At the ML-r²SCAN+rVV10 level, InGePS (space group P6$_3$mc, No. 186) shows a valence-band hole effective mass of 0.42 m0. According to ML-HSE06, (La$_2$O$_3$)$_{0.521}$(Al$_2$O$_3$)$_{0.188}$(SiO$_2$)$_{0.291}$ glass (remark: a learned potential made the glass) has a predicted band gap including tail states of 5.28 eV.